* Ni$_4$CaSb$_{12}$ [Cmc2$_1$]: ML-r2SCAN meta-GGA 44 component of the elastic stiffness tensor in Voigt notation 24.6 GPa
* ScYRh6 [P-3m1]: ML-r2SCAN meta-GGA 13 component of the elastic stiffness tensor in Voigt notation 134 GPa
* Ag$_3$MgScSe$_4$ [P$\bar{4}$3m]: ML-r2SCAN meta-GGA maximum longitudinal piezoelectric stress coefficient 0.24 C/m2
* SrPtP$_2$ [Cmcm]: ML-r2SCAN meta-GGA rms Fermi velocity ⟨v_F²⟩^(1/2) 7.36 ×10⁵ m/s
* NaAgCu$_2$O$_4$ [C2/m]: ML-r2SCAN+U+rVV10 magnetization 0.010 T
* Mn$_2$BeF$_8$ [P2$_1$/c]: ML-r2SCAN meta-GGA energy spacing of the two uppermost valence bands 0.004 eV
* Li$_3$Fe$_6$Ag$_3$Br$_{16}$Cl$_8$ [Cm]: ML-r2SCAN+U+rVV10 ρ 3.59 g/cc
* Li$_4$ZrTiO$_6$ [C2]: ML-r2SCAN meta-GGA 33 component of the elastic stiffness tensor in Voigt notation 193 GPa